Estimates for ideal, clean interfaces

Q: What does surrogate r2SCAN+rVV10 give for cubic YbHg (110) on orthorhombic ScAlO3 (100) (remark: this method failed a lab check: work of separation)?
A: The work of separation per unit area is 1.65 J m-2.

Q: What does surrogate r2SCAN+rVV10 give for cubic CoAl (100) on orthorhombic Bi2GeO5 (110) (remark: this method failed a lab check: work of separation)?
A: The work of separation per unit area is 2.84 J m-2.

Q: What does surrogate r2SCAN+rVV10 give for hexagonal WB2 (0001) on tetragonal Sn (100)?
A: The work of separation per unit area is 3.16 J m-2.

Task: estimate the surrogate r2SCAN+rVV10 result for hexagonal Ti (0001) on rhombohedral GeTe (11-20) (remark: this method failed a lab check: work of separation).
Answer: work of separation per unit area 2.75 J m-2